Approximate values from a learned model (not calculations)

monoclinic La5O4(SeO3)2Br3 (space group C2/m) / ML-HSE06 / bandgap calculated with spin–orbit coupling (SOC) 5.00 eV
monoclinic Sr3SnO4(O2) (space group P21/c) / ML-r2SCAN / reflectivity below the band gap 0.093